Surrogate-model predictions

ML-predicted r²SCAN+rVV10 run on TbZn(110) (Pm-3m) deposited on LaTe(100) (Fm-3m) finished: work of separation = 1.33 J/m²
ML-predicted r²SCAN+rVV10 run on GeS(001) (Pnma) deposited on InTaO4(010) (P2/c) finished: work of separation = 0.48 J/m²
ML-predicted r²SCAN+rVV10 run on TiAl(001) (P4/mmm) deposited on Cr3C(011) (Pnma) finished: work of separation = 5.28 J/m²
ML-predicted r²SCAN+rVV10 run on SrRuO3(010) (Pnma) deposited on RuB2(001) (Pmmn) finished: work of separation = 2.7 J/m²
ML-predicted r²SCAN+rVV10 run on CuAlS2(101) (I-42d) deposited on Ba3Nb2O8(01-12) (R-3m) finished: work of separation = 1.15 J/m²
ML-predicted r²SCAN+rVV10 run on Fm-3m K2Se(111) on Fm-3m Mg2Sn(110) finished: work of separation = 0.4 J/m²
ML-predicted r²SCAN+rVV10 run on Ga2O3(100) (C2/m) deposited on SrMg2As2(10-11) (P-3m1) finished: work of separation = 0.65 J/m²
ML-predicted r²SCAN+rVV10 run on SrHg(110) (Pm-3m) deposited on LaSn3(110) (Pm-3m) finished: work of separation = 1.39 J/m²
ML-predicted r²SCAN+rVV10 run on Fm-3m Ag(100) on Fddd Sc2Se3(001) (remark: this method failed a lab check: work of separation) finished: work of separation = 0.89 J/m²
ML-predicted r²SCAN+rVV10 run on P-31m Ta2N(10-10) on Cmcm ScGe(001) finished: work of separation = 3.01 J/m²
ML-predicted r²SCAN+rVV10 run on Cmcm ZrSi(001) on Ibam SiS2(100) (remark: this method failed a lab check: work of separation) finished: work of separation = 0.94 J/m²
ML-predicted r²SCAN+rVV10 run on I41/amd WB(001) on I4/mcm KInTe2(211) (remark: this method failed a lab check: work of separation) finished: work of separation = 0.95 J/m²
ML-predicted r²SCAN+rVV10 run on P42/mnm IrO2(100) on Pnma LaAsTe(001) (remark: this method failed a lab check: work of separation) finished: work of separation = 2.05 J/m²
ML-predicted r²SCAN+rVV10 run on GaN(11-20) (P6_3mc) deposited on Na3AgO2(001) (Ibam) finished: work of separation = 1.3 J/m²
ML-predicted r²SCAN+rVV10 run on W2C(010) (Pbcn) deposited on CuTe(001) (Pmmn) finished: work of separation = 1.64 J/m²
ML-predicted r²SCAN+rVV10 run on P-3m1 Sc2C(0001) on I4/mmm VNi3(001) finished: work of separation = 3.75 J/m²
ML-predicted r²SCAN+rVV10 run on BiVO4(010) (C2/c) deposited on LuNbO4(010) (C2/c) finished: work of separation = 1.56 J/m²
ML-predicted r²SCAN+rVV10 run on ScPt3(100) (Pm-3m) deposited on Cr3Si(100) (Pm-3n) finished: work of separation = 4.47 J/m²
ML-predicted r²SCAN+rVV10 run on YB12(100) (Fm-3m) deposited on Si3Ge(112) (P-4m2) [diamond structure (110)] (remark: this method failed a lab check: work of separation) finished: work of separation = 2.4 J/m²
ML-predicted r²SCAN+rVV10 run on ScSi(001) (Cmcm) deposited on In(101) (I4/mmm) finished: work of separation = 1.4 J/m²
ML-predicted r²SCAN+rVV10 run on PtSi(011) (Pnma) deposited on MoC(10-10) (P-6m2) finished: work of separation = 2.64 J/m²
ML-predicted r²SCAN+rVV10 run on SrSn(111) (Cmcm) deposited on InGaO3(10-12) (P6_3/mmc) (remark: this method failed a lab check: work of separation) finished: work of separation = 1.51 J/m²
ML-predicted r²SCAN+rVV10 run on TaS3(10-1) (P2_1/m) deposited on Ta(110) (Im-3m) finished: work of separation = 2.88 J/m²
ML-predicted r²SCAN+rVV10 run on Ca(111) (Fm-3m) deposited on Ba2MgWO6(111) (Fm-3m) (remark: this method failed a lab check: work of separation) finished: work of separation = 1.85 J/m²
ML-predicted r²SCAN+rVV10 run on W(111) (Im-3m) deposited on Na3OCl(100) (Pm-3m) (remark: this method failed a lab check: work of separation) finished: work of separation = 2.47 J/m²
ML-predicted r²SCAN+rVV10 run on Pt2B(10-10) (P6_3/mmc) deposited on LiF(100) (Fm-3m) (remark: this method failed a lab check: work of separation) finished: work of separation = 0.52 J/m²
ML-predicted r²SCAN+rVV10 run on WSe2(0001) (P6_3/mmc) deposited on GaN(110) (F-43m) finished: work of separation = 0.41 J/m²
ML-predicted r²SCAN+rVV10 run on Cu2SnTe3(010) (Imm2) deposited on YSe(100) (Fm-3m) finished: work of separation = 1.07 J/m²
ML-predicted r²SCAN+rVV10 run on P21/c Ca3WO6(10-1) on P21/c Ba2TiO4(001) finished: work of separation = 1.34 J/m²
ML-predicted r²SCAN+rVV10 run on HfC(100) (Fm-3m) deposited on Hf2Ge(211) (I4/mcm) finished: work of separation = 2.41 J/m²
ML-predicted r²SCAN+rVV10 run on LaZn5(0001) (P6/mmm) deposited on Mo(111) (Im-3m) finished: work of separation = 3.41 J/m²
ML-predicted r²SCAN+rVV10 run on I4/mmm Y2BiO2(101) on Pna21 CdP2(100) (remark: this method failed a lab check: work of separation) finished: work of separation = 0.84 J/m²